Estimated by a model fitted to DFT

Task: estimate the surrogate HSE06 result for the complex formed by a Mg-for-Si substitution and the K interstitial in 4H-SiC (remark: shallow levels aren't counted).
Answer: (0/+1) level relative to the valence band maximum 0.33 eV

Task: estimate the surrogate HSE06 result for Ag on Si's site next to Ca on Si's site in alpha-quartz SiO2 [P3221] (remark: shallow levels aren't counted).
Answer: (-5/-4) level relative to the valence band maximum 5.27 eV

Task: estimate the surrogate r²SCAN result for Ta migration by the interstitial mechanism in WS2 [P63/mmc] (bulk 2H, charge +2).
Answer: migration barrier 1.59 eV

Task: estimate the ML-predicted HSE06 result for Lu on Al's site next to interstitial Al in θ-Al2O3 [C2/m].
Answer: Eb for Lu_Al^0 + Al_i^+1 ⇌ (Lu_Al-Al_i)^+1 (positive = bound) 0.49 eV

Task: estimate the ML-estimated HSE06 result for the complex formed by a Mn-for-Ge substitution and a Si-for-Ge substitution in rutile GeO2 (remark: shallow levels aren't counted).
Answer: (-1/0) level relative to the valence band maximum 2.47 eV

Q: What does ML-predicted HSE06 give for the complex formed by a Be-for-Si substitution and a N monovacancy in sinoite (Si2N2O)?
A: The Eb for Be_Si^-2 + V_N^0 ⇌ (Be_Si-V_N)^-2 (positive = bound) is 0.83 eV.

Q: What does estimated HSE06 give for O on Sn's site next to S on O's site in rutile SnO2 [P42/mnm]?
A: The Eb for O_Sn^-1 + S_O^0 ⇌ (O_Sn-S_O)^-1 (positive = bound) is 2.17 eV.

Task: estimate the surrogate HSE06 result for the complex formed by the Cu interstitial and the N interstitial in monoclinic HfO2.
Answer: Eb for Cu_i^+2 + N_i^+3 ⇌ (Cu_i-N_i)^+5 (positive = bound) -0.95 eV

Q: What does ML-predicted HSE06 give for As on O's site next to interstitial C in HfZrO4 [Pc] (an ordered alloy)?
A: The Eb for neutral pair from neutral constituents (positive = bound) is 1.77 eV.

Task: estimate the ML-HSE06 result for the complex formed by the Cu interstitial and the Na interstitial in zincblende BAs (remark: shallow levels aren't counted).
Answer: (0/+2) level relative to the valence band maximum 1.13 eV

Q: What does surrogate HSE06 give for the complex formed by a C-for-O substitution and a Zn monovacancy in zincite (ZnO) (remark: shallow levels aren't counted)?
A: The (+2/+3) level relative to the valence band maximum is 1.15 eV.

Task: estimate the ML-HSE06 result for the complex formed by a Si-for-Ga substitution and a Ta-for-Ga substitution in ZB GaAs.
Answer: Eb for Si_Ga^+1 + Ta_Ga^+2 ⇌ (Si_Ga-Ta_Ga)^+3 (positive = bound) -0.58 eV

Task: estimate the estimated HSE06 result for W on In's site next to interstitial In in bixbyite In2O3 [Ia-3].
Answer: Eb for Fermi energy at mid-gap (positive = bound) -2.66 eV

Task: estimate the ML-r²SCAN result for vacancy-assisted diffusion of substitutional As on Ga sites in zincblende GaP (singly negative).
Answer: migration barrier 2.52 eV

Task: estimate the ML-estimated HSE06 result for Re diffusing interstitially in hexagonal BN (singly positive).
Answer: migration barrier 0.57 eV

Task: estimate the surrogate HSE06 result for the complex formed by an Al-for-Ti substitution and a Fe-for-Ti substitution in anatase TiO2 [No. 141] (remark: shallow levels aren't counted).
Answer: (0/+1) level relative to the valence band maximum 0.9 eV

Task: estimate the ML-predicted HSE06 result for the complex formed by an As-for-Si substitution and the Mn interstitial in HfSiO4 [No. 141] (remark: shallow levels aren't counted).
Answer: (-4/-3) level relative to the valence band maximum 6.87 eV

Q: What does ML-HSE06 give for the complex formed by a Hf-for-Ga substitution and a Ga monovacancy in zincblende GaSb?
A: The Eb for Hf_Ga^+1 + V_Ga^-3 ⇌ (Hf_Ga-V_Ga)^-2 (positive = bound) is 0.83 eV.

Task: estimate the estimated HSE06 result for the complex formed by a Be-for-In substitution and the Cr interstitial in zincblende InP [No. 216].
Answer: Eb for Fermi energy at the conduction band edge (positive = bound) 0.41 eV

Q: What does ML-HSE06 give for the complex formed by a Cd-for-Ce substitution and a Nb-for-Ce substitution in ceria (CeO2) [No. 225] (remark: shallow levels aren't counted)?
A: The (+1/+2) level's depth below the conduction band minimum is 3.03 eV.

Q: What does ML-estimated r²SCAN give for Pd diffusing interstitially in wurtzite AlN (doubly positive)?
A: The migration barrier is 1.45 eV.

Q: What does ML-HSE06 give for the complex formed by a Zn-for-Ga substitution and the Be interstitial in β-Ga2O3 [No. 12]?
A: The Eb for Fermi level at the host's own trapped hole's level (positive = bound) is 0.12 eV.

Q: What does ML-HSE06 give for O on C's site next to interstitial C in C [Fd-3m]?
A: The Eb for O_C^+1 + C_i^+1 ⇌ (O_C-C_i)^+2 (positive = bound) is 3.81 eV.

Task: estimate the surrogate HSE06 result for the complex formed by a N-for-S substitution and the Co interstitial in 2H-MoS2.
Answer: Eb for Fermi energy at mid-gap (positive = bound) 0.84 eV

Task: estimate the ML-estimated HSE06 result for the complex formed by the Cl interstitial and the Cr interstitial in diamond cubic Si.
Answer: Eb for neutral pair from neutral constituents (positive = bound) 1.07 eV

Q: What does estimated r²SCAN give for N diffusing interstitially in orthorhombic YF3 (triply positive)?
A: The migration barrier is 1.01 eV.

Q: What does ML-estimated HSE06 give for the complex formed by a P-for-Se substitution and a Si-for-W substitution in 2H-WSe2 [No. 194]?
A: The Eb for P_Se^-1 + Si_W^0 ⇌ (P_Se-Si_W)^-1 (positive = bound) is 0.12 eV.

Q: What does ML-HSE06 give for the complex formed by a Ca-for-Zr substitution and an In-for-Zr substitution in ZrSiO4 [No. 141] (remark: shallow levels aren't counted)?
A: The (-3/-2) level relative to the valence band maximum is 1.38 eV.

Q: What does ML-estimated HSE06 give for Zn on Ga's site next to interstitial O in wurtzite GaN [P63mc]?
A: The Eb for neutral pair from neutral constituents (positive = bound) is 1.07 eV.

Q: What does ML-estimated HSE06 give for As migration by the interstitial mechanism in Sc2O3 [Ia-3] (bixbyite, charge +3)?
A: The migration barrier is 2.03 eV.

Task: estimate the estimated HSE06 result for interstitial Mn next to interstitial Na in MgO [Fm-3m].
Answer: Eb for Mn_i^+3 + Na_i^+1 ⇌ (Mn_i-Na_i)^+4 (positive = bound) -1 eV

Task: estimate the ML-HSE06 result for the complex formed by a Cl-for-F substitution and a Si-for-Ca substitution in CaF2 [No. 225] (remark: shallow levels aren't counted).
Answer: (-3/-2) level relative to the valence band maximum 9.33 eV